All values below are estimates from a machine-learned model of what the named method would give, not calculations or measurements. Some random noise has been added.

Density functional theory with estimated r2SCAN+rVV10 puts the work of separation (relaxed, with the impurity staying on whichever surface gives the lower energy) for Ag(001) on MgF2(110) (rutile structure) with 1.2e15 H atoms per square centimetre between them (remark: this method failed a lab check: a work of adhesion's change between two substrates) at 0.4 J/m2.
In this work, the work of separation after relaxation for rutile-type IrO2(101) coated with Rh(111), with Mn impurities at 8.2e14 cm⁻² at the boundary (remark: this method has passed no lab check, and failed one on pairs that react) at the estimated r2SCAN+rVV10 level is 3.66 J/m².
The short answer is that the estimated HSE06 pair binding energy (neutral charge states, negative if unbound) for a complex of a single Se atom replacing Ge and one Te atom in place of a host Ge atom at nearest-neighbour separation in Ge is 1.61 eV.
The estimated HSE06 number for the complex binding energy (sum of the two neutral formation energies minus that of the neutral pair) of a single S interstitial paired with H at an interstitial site at nearest-neighbour distance in AlAs is 1.8 eV.
Within estimated HSE06, the binding energy for a single Fe interstitial paired with a single Co interstitial at nearest-neighbour distance in bulk 2H-WSe2 (remark: all defects neutral) comes to 1.5 eV.
Density functional theory with estimated HSE06 puts the defect-pair binding energy for the Ga vacancy in zinc-blende GaSb after capturing the Zn interstitial (remark: all defects neutral) at 3.2 eV.
Within estimated HSE06, the binding energy (energy released when two neutral defects form a neutral pair) for the first-neighbour pair formed by one W atom in place of a host Ga atom and the Zn interstitial in GaN comes to 0.1 eV.
For Te substituting for O adjacent to the Au interstitial in Sc2O3 (Ia-3), the binding energy (separated minus paired, all defects neutral) expected from estimated HSE06 is 1.2 eV.
The estimated HSE06 value of the neutral-pair binding energy for a complex of Li at a site normally held by La and a single F atom replacing O at nearest-neighbour separation in La2O3 is 4.2 eV.
Estimated r2SCAN puts the segregation energy (energy change on moving the dopant from inside the semiconductor to its most stable interface site) for the Pt_i defect at the interface that Si(001) forms with amorphous SnO2 (remark: an idealized interface; a learned potential made the glass) at -0.4 eV.
The estimated HSE06 data give the full dissociation energy (cost of separating the cluster into a vacancy and individual dopants, all neutral) for a vacancy decorated with one Se and one Bi on adjacent substitutional sites in Si (Fd-3m) as 4.7 eV.
If estimated r2SCAN is used for the Ga(010)/NiSi2(110) (fluorite structure) interface after the addition of S at an areal density of 8.8 nm^-2 (remark: not checked against measurements), the resulting relaxed adhesion energy (work per area to split the interface, minimized over which surface keeps the impurity) is about 0.6 J/m2.
What does estimated HSE06 give for the sequential binding energy (energy with which the preformed neutral cluster holds one further neutral interstitial) of the complex formed when B at an interstitial site joins a vacancy decorated with four Ge on adjacent substitutional sites in silicon? about 6.7 eV.
For an extra Cu atom between lattice sites sitting between the Yb (fcc) film and the Si(111) surface (remark: an idealized interface), estimated r2SCAN gives the interface segregation energy (lowest-energy interface site minus semiconductor bulk site) as -1.7 eV.
Question: For C on the Ge sublattice and an interstitial Ni atom side by side in rutile GeO2 (remark: all defects neutral), what is the binding energy in estimated HSE06? Answer: 3.40 eV.
